Machine-learning estimates, not calculations

compound & method & remark & work of separation [J/m²] \\
\hline
film of SrNb$_{4}$O$_{6}$ (001) on CaSe (100) & ML-r2SCAN+rVV10 & this method failed a lab check: work of separation & 1.48 \\
film of TbHg (100) on YNi$_{2}$ (100) & ML-r2SCAN+rVV10 & - & 3.28 \\